ML-r2SCAN+rVV10 gives Si–P–Al–Ti–O glass (18 at.% Si, 6 at.% P, 5.7 at.% Al, 3.7 at.% Ti and 66.7 at.% O) (remark: a learned potential made the glass) a tensile modulus of 66 GPa. ML-DFT-r2SCAN predicts that glassy NiZrCu (atomic ratio Ni:Zr:Cu = 56:24:20) (remark: a learned potential made the glass; the modulus is about 15% above a fully relaxed glass's) has a tensile modulus of 109 GPa. ML-r2SCAN+rVV10 gives amorphous Ge45Te45Se10 (remark: a learned potential made the glass) a tensile modulus of 27 GPa. ML-r2SCAN+rVV10 gives Nb–Al–Ba–O glass (16.2 at.% Nb, 10.6 at.% Al, 8.5 at.% Ba and 64.8 at.% O) (remark: a learned potential made the glass) a tensile modulus of 66 GPa. ML-r2SCAN+rVV10 predicts that LaAsSbP glass (atomic ratio La:As:Sb:P = 21:31:31:17) (remark: a learned potential made the glass) has a tensile modulus of 42 GPa. ML-r2SCAN+rVV10 predicts that HfTeS glass (atomic ratio Hf:Te:S = 22:31:47) (remark: a learned potential made the glass) has a tensile modulus of 32 GPa. ML-r2SCAN+rVV10 gives amorphous Sr37Se35Al28 oxide (remark: a learned potential made the glass) a tensile modulus of 53 GPa. ML-r2SCAN+rVV10 predicts that SiTeSe glass (atomic ratio Si:Te:Se = 43:19:38) (remark: a learned potential made the glass) has a tensile modulus of 22 GPa. ML-r2SCAN+rVV10 gives SiN:H glass (50 at.% Si, 34 at.% N and 16 at.% H, density 2.273 g/cm³) (remark: a learned potential made the glass) a tensile modulus of 122 GPa. ML-r2SCAN+rVV10 gives amorphous Si37Sb10Te53 (remark: a learned potential made the glass) a tensile modulus of 23 GPa. ML-r2SCAN+rVV10 predicts that Si–Al–P–O–N glass (28.6 at.% Si, 9.1 at.% Al, 2 at.% P, 28.9 at.% O and 31.3 at.% N) (remark: a learned potential made the glass) has a tensile modulus of 172 GPa. ML-DFT-r2SCAN predicts that SiBP glass (atomic ratio Si:B:P = 6:79:15) (remark: a learned potential made the glass; the modulus is about 15% above a fully relaxed glass's) has a tensile modulus of 187 GPa.